Properties predicted by machine learning for possibly hypothetical materials (not calculations).

Formula  Theory  Remark  Dielectric constant κ (static)
non-crystalline Hf0.91Zr0.09O0.255N1.163  ML-DFT-r2SCAN  a learned potential made the glass  26.8
amorphous Zn30P19Te28Ga23  ML-DFT-r2SCAN  a learned potential made the glass  16.2